These calculated values have been blurred a little, so none is exact

* Hf0.5Zr0.5O2 in hafnia's polar orthorhombic form, with Hf and Zr in alternate (001) planes, C on O's site next to W on Hf's site: approximate HSE06 (remark: some electrons of C_O–W_Hf(-4) may be the host's own; some electrons of C_O–W_Hf(-5) may be the host's own) -4/-5 thermodynamic level (from VBM) 5.55 eV